Rough figures, taken from calculations and perturbed at random.

With approximate r²SCAN, the ΔE relative to the closest pair (lowest found, q = +3, d = 4.31 Å) for the vacancy–Sn complex (V_{O}–Sn_{In}) in bixbyite In₂O₃ is about -0.3 eV.
If you need the ΔE relative to the closest pair (lowest found, q = -3, d = 3.64 Å) for the N–Li complex (N_{O}–Li_{Ga}) in β-Ga₂O₃, approximate r²SCAN gives about -0.8 eV.
Note on the vacancy–Mg complex (V_{Al}–Mg_{Al}) in rhombohedral LaAlO₃: ΔE relative to the closest pair (lowest found, q = -4, d = 5.36 Å) with approximate r²SCAN is about -0.24 eV.
Property: ΔE relative to the closest pair (lowest found, q = +1, d = 4.61 Å); system: the F–Al complex (F_{O}–Al_{Ga}) in monoclinic InGaZnO₄ (P2/m, No. 10, an ordered alloy); approximate r²SCAN value: -0.12 eV.
